# ML estimates for materials that may not exist (not calculations)

Formula  Symmetry  System  Theory  Remark  Result
Ni$_{2}$Ga$_{3}$/diamond (111) metal-semiconductor junction  -  -  ML-r2SCAN  -  interfacial energy 3.73 J/m²
K$_{3}$La(C$_{2}$Se$_{4}$)$_{3}$·3H$_{2}$O  No. 2  -  ML-r2SCAN+rVV10  -  hole effective mass m$_{h}$* 2.69 m0
Hf3TiNi8  R3m  (11-20) surface  an ML model of the study of adsorption in HSE06 (starting from r2SCAN's structures)  -  CO adsorption energy (HSE06) -2.37 eV
Tl$_{2}$Te$_{5}$ in bilayer form  -  -  ML-r2SCAN+rVV10  this method failed a lab check  work of adhesion 0.368 J/m²
amorphous Zr$_{0.48}$Al$_{0.26}$Hf$_{0.26}$O$_{x}$  -  -  ML-r2SCAN+rVV10  a learned potential made the glass  density (d) 6.15 g cm⁻³
Y4PdPS2  P2/m  -  ML-r2SCAN  -  estimated band-gap energy 0.00 eV
BNiO(AsO$_{4}$)  No. 2  (1 1 $\bar{1}$) face, from the bulk band edges  ML-HSE06  -  ionization potential (IP) 8.95 eV
C$_{12}$H$_{12}$N$_{2}$S$_{2}$  No. 14  -  ML-r2SCAN+rVV10  -  average electron effective mass 3.9 m0